ML-DFT-PBEsol predicts that CaAl5Tl2 [P4/mmm] has an elastic shear modulus of 20.2 GPa.

ML-DFT-r2SCAN predicts that a neutral nickel vacancy in Ca₂Ag₂NiO₂Se₂ [I4/mmm] (Ni-rich) has a formation energy E_f of 1.45 eV.

an ML model of a dielectric-dependent hybrid + SOC predicts that KTaO3/PbHf0.5Ti0.5O3 on KTa0.25Nb0.75O3(001) (remark: this method failed a lab check) has a conduction band step from KTaO₃ to PbHf₀.₅Ti₀.₅O₃ of 0.45 eV.

ML-r2SCAN+rVV10 predicts that the (001) surface of KMgSb2 [Pmmn] has a surface formation energy of 0.26 J/m^2.

ML-r2SCAN+rVV10 with HSE06 band edges predicts that Ru(0001) deposited on LiYF₄(112) (scheelite type) has a φBn of 4.23 eV.

ML-r2SCAN with HSE06 band edges predicts that ScCu on top of SiGe(110) (remark: this method failed a lab check) has a φBn of 0.47 eV.

ML-r2SCAN with hybrid band edges predicts that amorphous Al0.8Si0.2O0.64N0.64 on 4H-SiC (remark: a learned potential made the glass; this method failed a lab check) has a ΔEc (barrier for electrons) of 0.82 eV.

ML-r2SCAN+rVV10 gives a (001)-oriented surface of Zr-Re-Zn compound ZrReZn [I4/mmm] a workfunction of 3.88 eV.

ML-DFT-r2SCAN predicts that the Mg-Pd-Ga compound MgPd₁₄Ga [P4/mmm] has an intraband plasma frequency of 4.45 eV.

ML-DFT-r2SCAN predicts that the S impurity in Pd at T = 800 K has a GB segregation free energy of -1.04 eV.

ML-DFT-r2SCAN predicts that Ca₂Co₄Si₃Se [P4mm] has an intraband plasma frequency of 3.22 eV.

ML-r2SCAN+rVV10 on a learned potential's paths predicts that palladium vacancy hopping in InAsPd₂Se₆ [P-62m] (ion charge: 2, path: the easiest) has a diffusion energy barrier of 1.41 eV.